Formula & Method & Result \\
\hline
P3m1 CuScS2(11-20) on Fd-3m C(111) & ML-r2SCAN+rVV10 with HSE06 band edges & Ev(CuScS2) - Ev(C) 0.43 eV \\
indium monoselenide (0001) [P-6m2]/sodium tetrafluoroaluminate (010) interface & ML-r2SCAN+rVV10 with HSE06 band edges & Ev(InSe) - Ev(NaAlF4) 4.11 eV \\
hexagonal molybdenum disulfide (0001)/zinc metasilicate (110) interface, coincidence cell 2 & ML-r2SCAN+rVV10 with HSE06 band edges & Ev(MoS2) - Ev(ZnSiO3) 3.29 eV \\
lanthanum oxychloride (001)/indium(I) bromide (010) interface & ML-r2SCAN+rVV10 with HSE06 band edges & Ev(LaOCl) - Ev(InBr) -3.30 eV \\
Fm-3m NaCl(110) on R-3m RbLaS2(10-14) & ML-r2SCAN+rVV10 with HSE06 band edges & Ev(NaCl) - Ev(RbLaS2) -2.21 eV \\
hexagonal cadmium selenide (0001)B/InGaP2 (100) [zincblende (110)] interface & ML-r2SCAN+rVV10 with HSE06 band edges & Ev(CdSe) - Ev(InGaP2) -0.51 eV \\
nickel ferrite (100) [spinel (110)]/rubidium calcium fluoride (110) interface, coincidence cell 3 & ML-r2SCAN+rVV10 with HSE06 band edges & Ev(NiFe2O4) - Ev(RbCaF3) 3.70 eV \\
P63mc ZnS(0001)B [4H polytype] on P63/mmc Al5C3N(0001) & ML-r2SCAN+rVV10 with HSE06 band edges & Ev(ZnS) - Ev(Al5C3N) -1.10 eV \\